These calculated values have been blurred a little, so none is exact

Compound  Symmetry  System  Functional  Remark  Result
SiC  -  interstitial Cr [+1], 4H, unpaired electrons: 1  approximate r2SCAN  If the spin changes on the way, to 3 unpaired electrons, the barrier in r2SCAN could be as low as 3.01 eV; If the spin changes on the way, to 3 unpaired electrons, the barrier in HSE06 could be as low as 3.01 eV; If the spin changes on the way, to 5 unpaired electrons, the barrier in r2SCAN in the smaller cell could be as low as 3.12 eV  migration barrier (within the (0 0 1) plane) 3.5 eV
alpha-Al2O3  R-3c  one Cl atom in place of a host O atom adjacent to a single Al vacancy  approximate HSE06  Cl_O–v_Al(+3) can rearrange into a lower defect; Cl_O–v_Al(+2) can rearrange into a lower defect; Cl_O–v_Al can rearrange into a lower defect  transition level below conduction band (+3/+2) 7.91 eV